Surrogate-model predictions

Within ML-estimated r2SCAN+rVV10, Pm-3m TmMg (110)/R-3c LaCuO3 (11-20) is found to have a work of separation of 7.1 J/m².

Within ML-estimated r2SCAN+rVV10, P6/mmm TaB2 (10-11)/P63/mmc Zn (0001) is found to have a work of separation of 1.8 J/m².

I4/mmm TiGa3 (101)/P-62m TaN (10-10) was studied in ML-estimated r2SCAN+rVV10, where its work of separation equals 3.5 J/m².

Pm-3m TbMg (110)/Fm-3m NaF (100) was studied in ML-estimated r2SCAN+rVV10 (remark: this method failed a lab check: work of separation), where its work of separation equals 0.5 J/m².

Within ML-estimated r2SCAN+rVV10, Fm-3m YSe(100) on P63/mmc Zr2InN(0001) is found to have a work of separation of 1.9 J/m².

Within ML-estimated r2SCAN+rVV10, I4/mcm Ir3Si (001)/Fm-3m ZrB12 (100) is found to have a work of separation of 5.3 J/m².

Within ML-estimated r2SCAN+rVV10, 6H SiC (0001)B/P63mc GaN (10-10) is found to have a work of separation of 3.1 J/m².

Fm-3m Cu (111)/P6/mmm YSi2 (10-11) was studied in ML-estimated r2SCAN+rVV10, where its work of separation equals 2.4 J/m².

Within ML-estimated r2SCAN+rVV10, Pm-3m NbRh3 (100)/Pm-3m KTaO3 (100) (remark: this method failed a lab check: work of separation) is found to have a work of separation of 1 J/m².

Within ML-estimated r2SCAN+rVV10, I41md NbP (001)/P4/mmm NbRu (111) is found to have a work of separation of 4.5 J/m².

Within ML-estimated r2SCAN+rVV10, Fd-3m NdPt2(110) on P63/mmc Ta2AlC(0001) is found to have a work of separation of 4.4 J/m².

Within ML-estimated r2SCAN+rVV10, I4/mmm NbPd3(001) on R-3m PtCoO2(0001) is found to have a work of separation of 6.5 J/m².

Within ML-estimated r2SCAN+rVV10, Fddd TiSi2 (010)/P4/mmm CuAu (110) is found to have a work of separation of 2.7 J/m².

P-31c Ti6O (0001)/P63/mmc C (0001) was studied in ML-estimated r2SCAN+rVV10, where its work of separation equals 1.9 J/m².

Within ML-estimated r2SCAN+rVV10, R-3m Bi4Te3 (10-14)/Immm CsS (010) is found to have a work of separation of 0.4 J/m².

Pm-3m CoAl (110)/Pm-3m PdCu3 (100) was studied in ML-estimated r2SCAN+rVV10, where its work of separation equals 3.6 J/m².

Fm-3m Pt (100)/I-42d AgAlTe2 (103) was studied in ML-estimated r2SCAN+rVV10 (remark: this method failed a lab check: work of separation), where its work of separation equals 3.1 J/m².

Pt(111) on Si-ended La2SiO5(010) (X1 oxyorthosilicate structure) was studied in ML-estimated r2SCAN+rVV10 (remark: this method failed a lab check: a work of adhesion's change between two substrates), where its work of separation equals 1 J/m².

Within ML-estimated r2SCAN+rVV10, P63/mmc RhTe (10-11)/Pmn21 Cu2HgSiSe4 (010) (remark: this method failed a lab check: work of separation) is found to have a work of separation of 0.8 J/m².

Fm-3m YSe(100) on Fm-3m LaSb(100) was studied in ML-estimated r2SCAN+rVV10, where its work of separation equals 0.8 J/m².

Within ML-estimated r2SCAN+rVV10, P213 CoSi (110)/Pm-3m FeNi3 (111) is found to have a work of separation of 3.7 J/m².

MgF2 (101) covered by Cu (111) was studied in ML-estimated r2SCAN+rVV10 (remark: this method failed a lab check: a work of adhesion's change between two substrates), where its work of separation equals 0.5 J/m².

Pna21 BiInO3(110) on P-3m1 Ag2BaS2(10-11) was studied in ML-estimated r2SCAN+rVV10, where its work of separation equals 0.7 J/m².

Within ML-estimated r2SCAN+rVV10, Pm-3m MgPd (100)/Fm-3m ZrB12 (111) is found to have a work of separation of 3.4 J/m².

Within ML-estimated r2SCAN+rVV10, Pm-3m LiTl (110)/F-43m InAs (110) (remark: this method failed a lab check: work of separation) is found to have a work of separation of 1 J/m².

P6/mmm ThNi2 (0001)/P-3m1 SrMg2Sb2 (0001) was studied in ML-estimated r2SCAN+rVV10 (remark: this method failed a lab check: work of separation), where its work of separation equals 2.1 J/m².

Within ML-estimated r2SCAN+rVV10, Fm-3m Co2MnSn(110) on Pm-3m BaSnO3(110) (remark: this method failed a lab check: work of separation) is found to have a work of separation of 2.2 J/m².

Fm-3m NdTe(100) on F-43m AlSb(110) was studied in ML-estimated r2SCAN+rVV10 (remark: this method failed a lab check: work of separation), where its work of separation equals 0.8 J/m².

Within ML-estimated r2SCAN+rVV10, F-43m ZnSe(110) on Fd-3m Ge(111) is found to have a work of separation of 0.9 J/m².

Within ML-estimated r2SCAN+rVV10, Pm-3m NbIr3 (110)/Pmc21 AlGaN2 (100) [wurtzite (11-20)] (remark: this method failed a lab check: work of separation) is found to have a work of separation of 2.8 J/m².

P6/mmm YGa2(11-20) on R-3m PdCoO2(01-12) was studied in ML-estimated r2SCAN+rVV10, where its work of separation equals 2.5 J/m².

R-3m RbDyO2 (0001)/P63mc AlN (0001)A was studied in ML-estimated r2SCAN+rVV10, where its work of separation equals 0.7 J/m².